Compound; Theory; Remark; Ec − EF at the interface [eV]
ZnO(0001) with a VPd3 overlayer; ML-r²SCAN with HSE06 band edges; this method failed a lab check; -0.6
GaN(10-10) with a Ba overlayer; ML-r²SCAN with HSE06 band edges; this method failed a lab check; 0.9
Si(100) with a CoAs overlayer, with interfacial Sr; ML-r²SCAN with HSE06 band edges; this method failed a lab check; 0.3
InAlP2(001) with a ScGe overlayer; ML-r²SCAN with HSE06 band edges; this method failed a lab check; 0.9
ScSe on BP(110); ML-r²SCAN with HSE06 band edges; this method failed a lab check; 1.6
In2AsP(001) with a Nb2AlC overlayer; ML-r²SCAN with HSE06 band edges; this method failed a lab check; -0.2
Si(110) with a ScH2 overlayer, with interfacial Ge; ML-r²SCAN with HSE06 band edges; this method failed a lab check; 0.3
GaN(000-1) with a Ni4B3 overlayer; ML-r²SCAN with HSE06 band edges; this method failed a lab check; 0.4
AlP(110) with a Hf3Rh5 overlayer; ML-r²SCAN with HSE06 band edges; this method failed a lab check; 0.7
3C-SiC(100) with a WRh3 overlayer; ML-r²SCAN with HSE06 band edges; this method failed a lab check; 0.8
Hf2Ga on H-terminated diamond(111); ML-r²SCAN with HSE06 band edges; this method failed a lab check; 4.8
Si(110) with a VNi3 overlayer, with interfacial Sr; ML-r²SCAN with HSE06 band edges; this method failed a lab check; 0.4
c-BN(110) with an ErPt2 overlayer; ML-r²SCAN with HSE06 band edges; "this method failed a lab check; 4f levels left out"; 2.6
3C-SiC(100) with a Nb2Se3 overlayer; ML-r²SCAN with HSE06 band edges; this method failed a lab check; 0.2
diamond(110) with an IrSi overlayer; ML-r²SCAN with HSE06 band edges; this method failed a lab check; 4.5
CoSi2 on N-terminated diamond(001); ML-r²SCAN with HSE06 band edges; this method failed a lab check; 3.2